Estimates, from a fitted model

Importantly, the ML-estimated Knoop hardness of Mn<sub>3</sub>N is 13 gigapascals.

The room-temperature ML-estimated Knoop hardness for LiB<sub>4</sub> is approximately 19.8 GPa.